Neural-network predictions for materials that may not exist:

Crystal, Space group, System, Functional, Remark, Result
monoclinic magnesium metavanadate, "C2/m, no. 12", "Fe interstitial (Fe_i), at the chemical potential limit most favorable to the defect", ML-r²SCAN with HSE06 band edges, further charges may be stable, ΔH_f (E_F = E_VBM + E_g/2) 0.60 eV
hexagonal EuTa2WS6, "P-6, no. 174", Ta antisite on the Eu site (TaEu), "an ML model of the study of a defect (r²SCAN, against HSE06's band edges)", further charges may be stable, mid-gap defect formation energy in the most favourable chemical-potential limit 2.78 eV
In2TeO6, P321, "Mg on In's site, in the growth that favours it most", ML-r²SCAN with HSE06 band edges, further charges may be stable, ΔH_f (E_F = E_VBM + E_g/2) 1.36 eV
Hf2O2SeS, P4mm, interstitial H, "an ML model of the study of a defect (r²SCAN+rVV10, against HSE06's band edges)", further charges may be stable, mid-gap defect formation energy in the most favourable chemical-potential limit 2.15 eV
olivine-type Mg2GeS4, -, In-for-Mg substitution (InMg), "an ML model of the study of a defect (r²SCAN, against HSE06's band edges)", further charges may be stable, mid-gap defect formation energy in the most favourable chemical-potential limit 0.08 eV
tetragonal CaSiP2, "P41212, no. 92", B-for-Si substitution (BSi), "an ML model of the study of a defect (r²SCAN, against HSE06's band edges)", further charges may be stable, mid-gap defect formation energy in the most favourable chemical-potential limit 1.75 eV
orthorhombic inverse perovskite Ca3SiO, "Pnma, no. 62", "Ca vacancy defect (VCa), at the chemical potential limit most favorable to the defect", ML-r²SCAN with HSE06 band edges, further charges may be stable, ΔH_f (E_F = E_VBM + E_g/2) 1.00 eV
PbSe, Fm-3m, "interstitial Pb, in the growth that favours it most", ML-r²SCAN+rVV10 with HSE06 band edges, further charges may be stable, ΔH_f (E_F = E_VBM + E_g/2) 1.91 eV